Machine-learning estimates, not calculations

Formula, Functional, Work of separation [J/m²]
samarium(0001) [P6_3/mmc]/YCu5(10-10) [P6/mmm] stack, estimated r2SCAN+rVV10, 2.66